Surrogate-model predictions

crystal & symmetry & case & functional & remark & result \\
\hline
HfO2 & Pca21 & substitutional F on the O site and La on the Hf sublattice on neighbouring sites & ML-predicted HSE06 & shallow levels aren't counted & transition level above valence band (+2/+1) 0.42 eV \\
h-BN & P63/mmc & nearest-neighbour pair of one Fe atom in place of a host B atom and substitutional C on the N site & ML-estimated HSE06 & shallow levels aren't counted & +1/0 level relative to the VBM 0.48 eV \\
cubic ZnS & - & Cl_S-Co_i complex & estimated HSE06 & shallow levels aren't counted & +2/+1 thermodynamic level (from VBM) 2.59 eV \\
anatase TiO2 & - & complex of Ba replacing a Ti atom and substitutional Ni on the Ti sublattice & ML-estimated HSE06 & shallow levels aren't counted & -1/-2 level, VBM-referenced 1.69 eV \\
4H-SiC & - & I_C-Sb_C complex & ML-estimated HSE06 & shallow levels aren't counted & +3/+2 ionization level above the VBM 1.56 eV \\
wurtzite GaN & P63mc & O atom occupying a N site paired with an O atom at an interstitial site & ML-estimated HSE06 & shallow levels aren't counted & +1/-1 ionization level above the VBM 1.71 eV \\
cubic Y2O3 & Ia-3 & interstitial C next to interstitial vanadium (V, which isn't a vacancy) & estimated DFT-HSE06 & shallow levels aren't counted & E(2+/1+) - E_VBM 2.65 eV \\
wurtzite ZnO & - & Li on Zn's site next to Mn on Zn's site & surrogate HSE06 & shallow levels aren't counted & +1/0 ionization level above the VBM 0.68 eV \\